Estimates for ideal, clean interfaces

Pnma CaSnO3(010) on P4/nmm Bi2OS2(001)
functional: surrogate r2SCAN+rVV10
W_sep: 1.3 J m⁻²

rhombohedral InF3(10-14) grown on M-LiTa3O8(110)
functional: surrogate r2SCAN+rVV10
W_sep: 1.1 J m⁻²

Pm-3m RuAl(100) on I4/mmm Pt2Si(101)
functional: surrogate r2SCAN+rVV10
W_sep: 3.9 J m⁻²

tetragonal AgGaS2(101) grown on P-AuBr(001)
functional: surrogate r2SCAN+rVV10
W_sep: 0.2 J m⁻²

hexagonal SrPd5(10-10) grown on hexagonal Ru(10-10)
functional: surrogate r2SCAN+rVV10
W_sep: 4.2 J m⁻²

tetragonal Mo3B2(100) grown on orthorhombic Pt2Ge3(100)
functional: surrogate r2SCAN+rVV10
W_sep: 3.9 J m⁻²

P42/mnm RuO2(100) on Fm-3m Co2MnSn(100)
functional: surrogate r2SCAN+rVV10
W_sep: 3.5 J m⁻²

I-42d CuGaS2(101) on F-43m CdS(110)
functional: surrogate r2SCAN+rVV10
W_sep: 0.8 J m⁻²

Im-3m V(110) on Fd-3m Lu2Sn2O7(110)
functional: surrogate r2SCAN+rVV10
remark: this method failed a lab check: work of separation
W_sep: 2.6 J m⁻²

P-3m1 HfTe2(0001) on Fm-3m Th(111)
functional: surrogate r2SCAN+rVV10
W_sep: 1.3 J m⁻²

Nb(110) on a Si-terminated CoSi(111) (FeSi type) substrate
functional: surrogate r2SCAN+rVV10
remark: this method has passed no lab check, and failed one on pairs that react
W_sep: 4.5 J m⁻²

tetragonal NbP(001) grown on scheelite CaWO4(001)
functional: surrogate r2SCAN+rVV10
remark: this method failed a lab check: work of separation
W_sep: 1.8 J m⁻²

tetragonal Nb4N5(100) grown on hcp Er(0001)
functional: surrogate r2SCAN+rVV10
W_sep: 3.7 J m⁻²

Ag(001) on a BN(0001) (layered boron nitride structure) substrate
functional: surrogate r2SCAN+rVV10
remark: this method failed its lab check
W_sep: 0.4 J m⁻²

hexagonal ScTe(10-10) grown on hexagonal Ru(0001)
functional: surrogate r2SCAN+rVV10
W_sep: 1.8 J m⁻²

cubic Cs2SnCl6(110) grown on cuprite Cu2O(110)
functional: surrogate r2SCAN+rVV10
W_sep: 0.4 J m⁻²